Surrogate-model predictions

crystal & case & functional & binding energy (positive if they attract) (Fermi level at mid-gap) [eV] \\
\hline
monoclinic HfO2 & 1NN complex of substitutional Li on the Hf site with the C interstitial & ML-estimated HSE06 & 5.02 \\